crystalline NbZrC2 on amorphous Al2O3 with 2 O/nm² between them; ML-r²SCAN (remark: a learned potential made the glass); work of separation W_sep without relaxation: 2.8 J/m²